formula; symmetry; theory; result
ordered Mg₀.₂₅Zn₀.₇₅O; P-43m; ML-DFT (r2SCAN); electronic permittivity by r2SCAN 3.8
Nb₂NiSr₃O₉; P-3m1; ML-hybrid DFT (HSE06); electronic permittivity 4.4
Cs5AgO2Se; P4/mmm; ML-r2SCAN and r2SCAN+rVV10; electronic permittivity 3.4
AgVK₃P₃O₁₂; P2₁/c; ML-DFT (r2SCAN); electronic permittivity by r2SCAN 3.1
Mn₄As₆ON₁₂; I-43m; ML-hybrid DFT (HSE06); electronic permittivity 5.0
Ba2HoTaO6; R-3; ML-r2SCAN and HSE06; electronic permittivity 4.1
NpSr₂Cs₃O₆; C2/m; ML-DFT (r2SCAN); electronic permittivity by r2SCAN 3.7
CrVO₄; C2/c; ML-hybrid DFT (HSE06); electronic permittivity 4.8